Task: estimate the ML-DFT-r2SCAN result for C2 In1 Zr1 [R3m].
Answer: estimated energy gap 0.00 eV

Q: What does ML-r2SCAN+rVV10 with HSE06 band edges give for a film of Bi2O3(010) [P2_1/c] on Cu2O(110) [Pn-3m]?
A: The E_v(Bi2O3) - E_v(Cu2O) is -1.32 eV.

Task: estimate the ML-r2SCAN+rVV10 result for melt-quenched amorphous Mg–H (89 at.% Mg and 11 at.% H, 2.372 g/cm3) (remark: a learned potential made the glass).
Answer: E_form 0.12 eV per atom

Task: estimate the ML-DFT-r2SCAN result for the (211) surface of Ca2Ta2O7 [Fd-3m].
Answer: surface energy per unit area 1.70 J m⁻²

Task: estimate the ML-DFT-r2SCAN result for the (111) surface of K3TiOF5 [Cm] (from the bulk band edges).
Answer: ionization potential (IP) 6.03 eV

Q: What does ML-DFT-r2SCAN give for a neutral nitrogen monovacancy in Ga1 N4 P3 [Pm] (N-rich)?
A: The formation enthalpy is 2.58 eV.

Task: estimate the ML-r2SCAN+rVV10 result for the Pt–Fe antisite pair in Fe6 Fr1 Pt3 V2 [P-3m1] (charge: 0).
Answer: site-exchange energy for two neighboring atoms 0.26 eV

Q: What does ML-DFT-HSE06 give for Mg1 O5 Si1 Te1 [C2/c]?
A: The high-frequency dielectric constant ε_∞ is 3.55.

Q: What does ML-HSE06 + spin-orbit coupling give for the junction between InP and Al0.125Ga0.875As0.1875Sb0.8125 on a (001) Si0.1875Ge0.8125 substrate (remark: this method failed a lab check)?
A: The E_v(InP) - E_v(Al0.125Ga0.875As0.1875Sb0.8125) is -1.18 eV.

Task: estimate the ML-r2SCAN+D3 result for melt-quenched amorphous Ge–As–S (7 at.% Ge, 58 at.% As and 35 at.% S) (remark: a learned potential made the glass).
Answer: E_form -0.01 eV per atom

Task: estimate the ML-r2SCAN with HSE06 band edges result for hydrogen at an interstitial site in La1 O1 P1 Zn1 [P4/nmm] (Δμ at the growth limit of lowest defect ΔH_f) (remark: further charges may be stable).
Answer: formation energy for E_F in the middle of the band gap 1.32 eV

Q: What does ML-DFT-r2SCAN give for ZnO(10-10) contacted by Mg?
A: The interfacial energy is -6.08 J m⁻².

Task: estimate the ML-DFT-r2SCAN result for B4 Eu1 O12 Sc3 [C2/c].
Answer: estimated energy gap 0.40 eV

Task: estimate the ML model of the study of adsorption in HSE06+D4 (starting from r2SCAN's structures) result for the (100) surface of RuBiSnAs [P4/mmm].
Answer: OH adsorption energy (HSE06+D4) 0.02 eV

Task: estimate the ML-DFT-r2SCAN result for a neutral oxygen monovacancy in Ba4 In6 O13 [Iba2] (O-rich).
Answer: formation enthalpy 2.91 eV

Q: What does ML-r2SCAN+rVV10 give for Cu2SnTe3(010) [Imm2]/RbF(100) [Fm-3m] (remark: this method failed a lab check)?
A: The work of separation is 0.14 J m⁻².

Task: estimate the ML-HSE06 + spin-orbit coupling result for In0.3125Ga0.6875As/Si0.90625Sn0.09375 on GaP(001) (remark: this method failed a lab check).
Answer: E_v(In0.3125Ga0.6875As) - E_v(Si0.90625Sn0.09375) 0.21 eV

Task: estimate the ML-r2SCAN+rVV10 result for the (101) surface of As4 Ba1 Se2 [Pnma] (from the bulk band edges).
Answer: ionization potential (IP) 4.83 eV

Q: What does ML-r2SCAN+rVV10 give for Cu2CdGeSe4(001) [I-42m]/Pt(100) [Fm-3m] (remark: this method failed a lab check)?
A: The work of separation is 2.11 J m⁻².

Q: What does ML-r2SCAN+rVV10 with HSE06 band edges give for a film of HoTl(100) [Pm-3m] on Ba2Bi2O5(100) [P2_1/c] (remark: this method failed a lab check; 4f levels left out)?
A: The n-SBH is 0.51 eV.

Q: What does ML-DFT-r2SCAN give for In1 Mo1 P3 S12 [R-3]?
A: The estimated energy gap is 0.32 eV.

Task: estimate the ML-DFT-r2SCAN result for Mg4 Na1 P3 [R-3m].
Answer: heat of formation -0.77 eV per atom

Task: estimate the ML-r2SCANh result for H4 S4 Si1 Th2 [R3].
Answer: estimated energy gap 3.35 eV

Q: What does ML-DFT-r2SCAN give for Al4 Ba1 Hg3 Sr4 [P4mm]?
A: The elastic shear modulus is 18.2 GPa.

Q: What does ML-HSE06, on the structure from r2SCAN+rVV10 give for As2 P1 Sb1 Sr6 [P2_1/c]?
A: The electronic contribution to the relative permittivity at the HSE06 level is 6.90.

Q: What does ML-DFT-r2SCAN give for Br1 Ca2 P1 [R-3m]?
A: The high-frequency dielectric constant ε_∞ is 5.06.

Q: What does ML-r2SCAN+rVV10 give for Mg4 Mn1 Se5 [I-4]?
A: The heat of formation is -1.32 eV per atom.

Q: What does ML-DFT-r2SCAN give for Nb3 O24 Sc4 Ta9 [P6_3/mcm]?
A: The static relative permittivity is 15.9.

Q: What does ML-DFT-HSE06 give for Au6 Hf1 Pt1 [C2/m]?
A: The estimated energy gap is 0.00 eV.

Q: What does ML-DFT-HSE06 give for melt-quenched amorphous Si-Ta-Y-O-N (cation ratio Si:Ta:Y = 49:32:19, N/(N+O) = 0.18) (remark: a learned potential made the glass)?
A: The estimated electronic gap counting tail states is 4.02 eV.

Q: What does ML-DFT-HSE06 give for Al on C's site in Y4C7 [P21/c] (remark: further charges may be stable)?
A: The (0/-) thermodynamic transition level above the valence band edge is 0.18 eV.

Q: What does ML-r2SCAN+rVV10 give for Ta2NiAs [P21/m]?
A: The heat of formation is -0.47 eV per atom.